Output of a DFT surrogate for possibly hypothetical materials (not calculations)

Calculations on CsSr2IO6 [R3] with ML-r²SCAN yield a conduction-band effective mass parallel to the ab plane of 0.63 m_e.

Calculations on NaDyS2 [R-3m] with ML-r2SCAN+rVV10 yield a F_vib(100 K) of 29.8 meV atom⁻¹.